Estimated by a model fitted to DFT

compound  theory  remark  work of separation [J/m2]
NdCd (111)/Nb2AlC (0001) interface  surrogate r2SCAN+rVV10  -  3.2
P21/c LaTaO4(100) on P-4m2 AlGaAs2(100) [zincblende (110)]  surrogate r2SCAN+rVV10  -  1.3
PrMg (100)/Rb3AuO (100) interface  surrogate r2SCAN+rVV10  this method failed a lab check: work of separation  1
Hf2S (10-12)/InOF (011) interface  surrogate r2SCAN+rVV10  this method failed a lab check: work of separation  3.2
F-43m NiMnSb(100) on P63/mmc Sm(0001)  surrogate r2SCAN+rVV10  -  2.8
Im-3m Na(100) on P-3m1 SrZn2As2(10-11)  surrogate r2SCAN+rVV10  this method failed a lab check: work of separation  0.5
InSb (111)A/RuAl2 (001) interface  surrogate r2SCAN+rVV10  -  1.7
Ru5Si3 (010)/HfIr3 (100) interface  surrogate r2SCAN+rVV10  -  5